Mg3As2 (P-3m1, trigonal), T = 300 K; ML-r²SCAN+rVV10; polycrystalline lattice thermal conductivity (100 nm grain size) 1.8 W/m-K
Pb3Ga7ZrGd7O26 (Pnma, orthorhombic), T = 300 K; ML-r2SCAN meta-GGA; polycrystalline lattice thermal conductivity (100 nm grain size) 1.6 W/m-K
Tl3MoF6 (C2/m), at 300 K; ML-r²SCAN+U; polycrystalline lattice thermal conductivity (100 nm grain size) 0.6 W/m-K
C17H13NO4 (P21), at 300 K; ML-r2SCAN meta-GGA; polycrystalline lattice thermal conductivity (100 nm grain size) 1.3 W/m-K
CoNaF3 (I-42d, tetragonal), T = 300 K; ML-r²SCAN+U; polycrystalline lattice thermal conductivity (100 nm grain size) 2.1 W/m-K
EuLiGeO4 (Pnma, orthorhombic), T = 300 K; ML-r2SCAN meta-GGA; polycrystalline lattice thermal conductivity (100 nm grain size) 1.9 W/m-K
YbKSe2 (P63/mmc, hexagonal), T = 300 K; ML-r²SCAN+rVV10; polycrystalline lattice thermal conductivity (100 nm grain size) 3.1 W/m-K
Sr3Rh(ON)3 (P63/m), at 300 K; ML-r2SCAN meta-GGA; polycrystalline lattice thermal conductivity (100 nm grain size) 1.7 W/m-K
TiYLiO4 (P4/nmm, tetragonal), T = 300 K; ML-r2SCAN meta-GGA; polycrystalline lattice thermal conductivity (100 nm grain size) 5 W/m-K
SrCaCu6O6 (Cmmm), at 300 K; ML-r2SCAN meta-GGA; polycrystalline lattice thermal conductivity (100 nm grain size) 2.6 W/m-K
Cd3MgS4 (I-42m, tetragonal), T = 300 K; ML-r²SCAN+rVV10; polycrystalline lattice thermal conductivity (100 nm grain size) 3.2 W/m-K
YSrF4 (C2/m, monoclinic), T = 300 K; ML-r2SCAN meta-GGA; polycrystalline lattice thermal conductivity (100 nm grain size) 2.9 W/m-K
NbSr3As3O (Pnma, orthorhombic), T = 300 K; ML-r²SCAN+rVV10; polycrystalline lattice thermal conductivity (100 nm grain size) 2.2 W/m-K
Ba3Ra9Al4O16F4 (P422), at 300 K; ML-r2SCAN meta-GGA; polycrystalline lattice thermal conductivity (100 nm grain size) 1.0 W/m-K
BaAgS2O8 (C2/m, monoclinic), T = 300 K; ML-r2SCAN meta-GGA; polycrystalline lattice thermal conductivity (100 nm grain size) 1.0 W/m-K
BiAs5S4O6 (P21/c), at 300 K; ML-r2SCAN meta-GGA; polycrystalline lattice thermal conductivity (100 nm grain size) 0.6 W/m-K